Approximate values from a learned model for materials that may not exist:

Q: What does ML-r²SCAN give for BaLi₂O (R3̄m, rhombohedral)?
A: The formation energy is -1.4 eV per atom.